About these data: all values are estimated by a machine-learned model of the named method and are neither calculated nor measured. Some random noise has been added.

Surrogate HSE06 complex binding energy (sum of the two neutral formation energies minus that of the neutral pair) for substitutional Cl on the O site paired with the Au_i defect at nearest-neighbour distance in rutile SnO2: about 1.18 eV.
What does surrogate r2SCAN give for the best-site segregation energy of the LaGe (relaxed from COD 7222537)/SiGe(110) interface with a single S interstitial (remark: an idealized interface)? -4.47 eV.
Using surrogate HSE06, we find that the binding energy of the added interstitial for a vacancy whose nearest neighbours include four S in germanium with an extra Zr atom between lattice sites attached (remark: all defects neutral) is about 2.47 eV.
In the surrogate r2SCAN description of Mg on the Si sublattice placed at the Mo-on-Si(110) interface (remark: an idealized interface), the solute segregation energy (energy with the dopant at its preferred interface site less that with it in the semiconductor) is -2.9 eV.
Within the surrogate HSE06 approximation, the binding energy (neutral pair relative to its separate neutral parts, positive if bound) for the Sc_Ga substitutional defect next to the Si-on-P substitution in zinc-blende GaP takes the value 0.14 eV.
At the surrogate HSE06 level, the defect-pair binding energy (all species neutral, positive for attraction) for the nearest-neighbour configuration of the P_Ga substitutional defect and the Mo interstitial in In0.5Ga0.5As, with In and Ga in alternate (001) planes (the real alloy is mostly random) is 2.2 eV.
Method: surrogate r2SCAN; property: segregation energy (minimum dopant energy over interface sites minus its energy within the semiconductor); structure: the Mn interstitial at the interface between NiAs (NiAs type) and SiGe(001) (remark: an idealized interface); value: -2.3 eV.
For Zn(0001) on C-ended WC(0001) (tungsten carbide structure) with 13.7 Cr atoms per square nanometre between them (remark: not checked against measurements), the surrogate r2SCAN relaxed work of separation is about 2.88 J/m².
Surrogate HSE06 | the 1NN complex of the Te_S substitutional defect with the P-on-W substitution in monolayer WS2 | association energy (energy released on pairing, with all species neutral) | about 0.9 eV
The predicted interface segregation energy (lowest-energy interface site minus semiconductor bulk site) for an interstitial Sc atom at the interface between ReSi (relaxed from COD 4124670) and Si(111) (remark: an idealized interface), using surrogate r2SCAN, is -1.8 eV.
Surrogate HSE06 binding energy (neutral pair relative to its separate neutral parts, positive if bound) for a single Bi atom replacing Te and an added Ni atom on top of the layer side by side in monolayer MoTe2: 1.3 eV.
For Ni on the Ge sublattice and a single Ru atom replacing Ge side by side in SiGe, ordered as zinc blende (the real alloy is random), the binding energy (energy released when two neutral defects form a neutral pair) expected from surrogate HSE06 is 0.1 eV.
Density functional theory with surrogate r2SCAN+rVV10 puts the relaxed work of separation (impurity left on the energetically preferred surface) for an overlayer of Sb(0001) on Sr2TiO4(001) (K2NiF4 structure) with an amount of Cr equivalent to 1.71 ML at the buried interface (remark: this method failed a lab check: a work of adhesion's change between two substrates) at about 0.9 J/m2.
Using surrogate r2SCAN, we find that the best-site segregation energy (interface minus semiconductor interior) for the VN/Si(110) interface with S on the Si sublattice (remark: an idealized interface) is -2.1 eV.
Note on an interstitial Co atom located at the Si(001)/TiCu boundary (remark: an idealized interface): best-site segregation energy (interface minus semiconductor interior) with surrogate r2SCAN is -2.33 eV.
In the surrogate r2SCAN description of the Sc(0001)/Si2N2O(110) (sinoite structure) interface with 1.10 ML of P (remark: not checked against measurements), the work of separation (relaxed, with the impurity staying on whichever surface gives the lower energy) is 1.3 J/m2.
